Machine-learning estimates for possibly hypothetical materials (not simulated directly).

According to ML-r2SCAN+rVV10 with HSE06 band edges, P-3m1 MgCl2(0001) on P3121 Se(10-10) has a valence band offset of MgCl₂ with respect to Se of -3.62 eV. At the ML-r²SCAN level, AuGe₅Te₄ (space group Amm2) shows a compression modulus of 50.8 GPa. According to ML-r2SCAN+rVV10, MgAgScCl₆ (space group P3̄1c) has an effective mass of holes of 2.21 m_0. According to ML-r2SCAN with HSE06's shift, amorphous Ga18Nb72Sb10 (remark: a learned potential made the glass; this method failed a lab check) has an estimated Tauc optical gap of 2.71 eV. According to ML-r²SCAN, the (101̄1) surface of aluminium trichloride (AlCl₃) (space group R3̄c) has an E_vac − E_VBM of 8.30 eV. At the ML-HSE06 level, LaBiFeO2 (space group Cmcm) shows an estimated E_gap of 0.00 eV. At the ML-HSE06 level, PbBe₄TiO₇ (space group P6₃mc) shows a formation energy per atom of -2.65 eV/atom. According to ML-r2SCAN+rVV10 with HSE06 band edges, a C_As center in ordered CdGe₀.₅Si₀.₅As₂ (space group I4̄) (remark: further charges may be stable) has an acceptor level (-/0) above E_v of 0.01 eV. At the ML-r²SCAN level, YCs₂InF₈ (space group P1̄) shows a modulus of elasticity in shear of 15.4 GPa. According to ML-HSE06, KRb7Dy8Hg8Te24 (space group P63) (remark: 4f levels left out) has an estimated E_gap of 1.55 eV. At the ML-r2SCAN+rVV10 with HSE06 band edges level, HgCdTe₂(001) [zincblende (100)] on top of HfS₂(0001) shows a valence band offset of HgCdTe₂ with respect to HfS₂ of 1.59 eV. At the ML-PBEsol+SOC level, MgPd4P2 (space group Cmmm) shows an intrinsic resistivity at 300 K of 30.2 micro-ohm cm.